Estimated by a model fitted to DFT

| Compound | Theory | Remark | Result |
|---|---|---|---|
| I4/mmm Pt2Si(112) on I-42d CuGaSe2(103) | estimated r2SCAN+rVV10 | this method failed a lab check: work of separation | work per unit area to separate the interface into two free surfaces 1.44 J m-2 |
| Fd-3m HfW2(100) on I4/mmm NbPd3(001) | estimated r2SCAN+rVV10 | - | work per unit area to separate the interface into two free surfaces 5.39 J m-2 |
| P21/c SrBiO3(011) on P-3m1 TiS2(0001) | estimated r2SCAN+rVV10 | - | work per unit area to separate the interface into two free surfaces 0.5 J m-2 |
| film of Au(111) on SbI3(01-12) | estimated r2SCAN+rVV10 | this method failed a lab check: work of separation | work per unit area to separate the interface into two free surfaces 0.56 J m-2 |
| film of Pt(100) on TaO2(110) | estimated r2SCAN+rVV10 | - | work per unit area to separate the interface into two free surfaces 2.36 J m-2 |
| film of tetragonal BaTiO3(100) on Na3OCl(100) | estimated r2SCAN+rVV10 | - | work per unit area to separate the interface into two free surfaces 2 J m-2 |
| film of Ta3Al2C(100) on HoRh(100) | estimated r2SCAN+rVV10 | - | work per unit area to separate the interface into two free surfaces 4.82 J m-2 |
| film of Ni3N(10-11) on InVO4(010) | estimated r2SCAN+rVV10 | this method failed a lab check: work of separation | work per unit area to separate the interface into two free surfaces 1.64 J m-2 |
| film of Cr(100) on YIr2(110) | estimated r2SCAN+rVV10 | - | work per unit area to separate the interface into two free surfaces 4.21 J m-2 |
| film of Ce(001) on C-terminated ζ-Fe2N-structured W2C(110) | estimated r2SCAN+rVV10 | this method has passed no lab check, and failed one on pairs that react | reversible work per unit area to separate the interface into two free surfaces 3.99 J m-2 |
| film of ZrB2(10-11) on BaS(100) | estimated r2SCAN+rVV10 | this method failed a lab check: work of separation | work per unit area to separate the interface into two free surfaces 1.42 J m-2 |
| film of BaGeO3(001) on SrZnO2(001) | estimated r2SCAN+rVV10 | - | work per unit area to separate the interface into two free surfaces 1.4 J m-2 |
| film of ZrGe2(010) on HfH2(101) | estimated r2SCAN+rVV10 | - | work per unit area to separate the interface into two free surfaces 2.64 J m-2 |
| K(110) on LiTaO3(10−10) (lithium niobate structure) | estimated r2SCAN+rVV10 | this method failed a lab check: a work of adhesion's change between two substrates | reversible work per unit area to separate the interface into two free surfaces 0.81 J m-2 |
| Pm-3n Nb3Au(111) on Fd-3m Bi2Ru2O7(111) | estimated r2SCAN+rVV10 | - | work per unit area to separate the interface into two free surfaces 4.84 J m-2 |
| film of AuSn(10-10) on SrWO4(101) | estimated r2SCAN+rVV10 | this method failed a lab check: work of separation | work per unit area to separate the interface into two free surfaces 0.48 J m-2 |
| film of PtCoO2(11-20) on ErSb(100) | estimated r2SCAN+rVV10 | - | work per unit area to separate the interface into two free surfaces 2.37 J m-2 |
| Pnma IrSi(010) on Cmcm SrSn(010) | estimated r2SCAN+rVV10 | - | work per unit area to separate the interface into two free surfaces 1.62 J m-2 |
| film of Ca(100) on SiS2(110) | estimated r2SCAN+rVV10 | this method failed a lab check: work of separation | work per unit area to separate the interface into two free surfaces 0.44 J m-2 |
| film of K(110) on rock salt-structured KBr(110) | estimated r2SCAN+rVV10 | this method failed a lab check: a work of adhesion's change between two substrates | reversible work per unit area to separate the interface into two free surfaces 0.27 J m-2 |
| film of TiRu(110) on Cu3VS4(110) | estimated r2SCAN+rVV10 | this method failed a lab check: work of separation | work per unit area to separate the interface into two free surfaces 2.21 J m-2 |
| film of Au(111) on rock salt-structured ScN(001) | estimated r2SCAN+rVV10 | this method failed its lab check | reversible work per unit area to separate the interface into two free surfaces 1.19 J m-2 |
| film of Ni3Si(110) on PdTe(0001) | estimated r2SCAN+rVV10 | - | work per unit area to separate the interface into two free surfaces 3.48 J m-2 |
| I4/mmm In(001) on P63/mmc Ti3Al(10-10) | estimated r2SCAN+rVV10 | - | work per unit area to separate the interface into two free surfaces 2.68 J m-2 |
| P6/mmm YCu5(10-10) on P63/mmc Ti3Al(0001) | estimated r2SCAN+rVV10 | - | work per unit area to separate the interface into two free surfaces 3.3 J m-2 |
| film of Cu2SnTe3(010) on Nb2GaC(0001) | estimated r2SCAN+rVV10 | - | work per unit area to separate the interface into two free surfaces 2.54 J m-2 |
| film of MgCu2(111) on PdP2O6(010) | estimated r2SCAN+rVV10 | this method failed a lab check: work of separation | work per unit area to separate the interface into two free surfaces 1.4 J m-2 |
| film of PtCoO2(0001) on Sr3BiN(110) | estimated r2SCAN+rVV10 | this method failed a lab check: work of separation | work per unit area to separate the interface into two free surfaces 2.94 J m-2 |
| film of V(100) on Si2N2O(100) | estimated r2SCAN+rVV10 | this method failed a lab check: work of separation | work per unit area to separate the interface into two free surfaces 3.26 J m-2 |
| film of BaF2(110) on CuCl(110) | estimated r2SCAN+rVV10 | - | work per unit area to separate the interface into two free surfaces 0.2 J m-2 |
| film of Hf5Ge3(10-10) on SmSF(001) | estimated r2SCAN+rVV10 | this method failed a lab check: work of separation | work per unit area to separate the interface into two free surfaces 2.37 J m-2 |
| film of LaCuO3(10-14) on Mg2Si(110) | estimated r2SCAN+rVV10 | this method failed a lab check: work of separation | work per unit area to separate the interface into two free surfaces 3.6 J m-2 |